Sn₅InAlY₂La (P4̄m2), paired Y-on-In and In-on-Y antisites, charge: 0 / ML-r2SCAN meta-GGA / energy to exchange two nearby atoms 0.95 eV
BiRhO3 (Pnma), Bi and Rh on each other's sites, charge: 0 / ML-r2SCAN meta-GGA / energy to exchange two nearby atoms 2.54 eV
SrBSe3 (P21/c), Se and B on each other's sites, charge: 0 / ML-r2SCAN+rVV10 / energy to exchange two nearby atoms 3.24 eV
TaLa₆O₈ (Fm3̄m), paired La-on-Ta and Ta-on-La antisites, charge: 0 / ML-r2SCAN meta-GGA / energy to exchange two nearby atoms 2.56 eV
La₉Co₃Nd₂ (Cmcm), paired La-on-Co and Co-on-La antisites, charge: 0 / ML-r2SCAN meta-GGA / energy to exchange two nearby atoms 1.98 eV
Nb5Pd2 (Fmmm), Pd and Nb on each other's sites, charge: 0 / ML-r2SCAN meta-GGA / energy to exchange two nearby atoms 0.52 eV
Y4ZnGe3 (Pmm2), Zn and Ge on each other's sites, charge: 0 / ML-r2SCAN meta-GGA / energy to exchange two nearby atoms 0.27 eV
Ga₄As₃Sb (P4̄3m), paired As-on-Ga and Ga-on-As antisites, charge: 0 / ML-r2SCAN meta-GGA / energy to exchange two nearby atoms 2.93 eV
Co4IrPt4 (C2/m), Ir and Pt on each other's sites, charge: 0 / ML-r2SCAN meta-GGA / energy to exchange two nearby atoms -0.04 eV
NiCu3Ga (Cmcm), Ni and Ga on each other's sites, charge: 0 / ML-r2SCAN meta-GGA / energy to exchange two nearby atoms 0.64 eV
Ga3AlP4 (P-43m), Al and Ga on each other's sites, charge: 0 / ML-r2SCAN meta-GGA / energy to exchange two nearby atoms -0.01 eV
ScIn7N8 (Cm), In and Sc on each other's sites, charge: 0 / ML-r2SCAN meta-GGA / energy to exchange two nearby atoms -0.36 eV
Mo₂Ac₂O₇ (Pnnm), paired Ac-on-Mo and Mo-on-Ac antisites, charge: 0 / ML-r2SCAN+U / energy to exchange two nearby atoms 4.21 eV
RhBa₆P (R3̄), paired Rh-on-Ba and Ba-on-Rh antisites, charge: 0 / ML-r2SCAN meta-GGA / energy to exchange two nearby atoms 3.61 eV
La₃SbO₇ (Cmcm), paired La-on-Sb and Sb-on-La antisites, charge: 0 / ML-r2SCAN meta-GGA / energy to exchange two nearby atoms 2.71 eV
Co₂Se (P4/nmm), paired Se-on-Co and Co-on-Se antisites, charge: 0 / ML-r2SCAN+rVV10 / energy to exchange two nearby atoms 3.43 eV
Nb₂O₅ (P6₁22), paired O-on-Nb and Nb-on-O antisites, charge: 0 / ML-r2SCAN meta-GGA / energy to exchange two nearby atoms 8.68 eV
Al₅Mo (P6₃22), paired Al-on-Mo and Mo-on-Al antisites, charge: 0 / ML-r2SCAN meta-GGA / energy to exchange two nearby atoms 2.41 eV
Cr₃Ge (Pm3̄n), paired Cr-on-Ge and Ge-on-Cr antisites, charge: 0 / ML-r2SCAN meta-GGA / energy to exchange two nearby atoms 2.11 eV
InCuBaF₇ (C2/c), paired Cu-on-In and In-on-Cu antisites, charge: 0 / ML-r2SCAN meta-GGA / energy to exchange two nearby atoms 0.50 eV
Cd₄HgSe₅ (R3m), paired Cd-on-Hg and Hg-on-Cd antisites, charge: 0 / ML-r2SCAN+rVV10 / energy to exchange two nearby atoms -0.07 eV
Co₃Ta (Pm3̄m), paired Co-on-Ta and Ta-on-Co antisites, charge: 0 / ML-r2SCAN meta-GGA / energy to exchange two nearby atoms 1.83 eV
CsSrScSe (P4/nmm), paired Sr-on-Sc and Sc-on-Sr antisites, charge: 0 / ML-r2SCAN meta-GGA / energy to exchange two nearby atoms 0.91 eV
Co2ScAl (Fm-3m), Al and Sc on each other's sites, charge: 0 / ML-r2SCAN meta-GGA / energy to exchange two nearby atoms 1.60 eV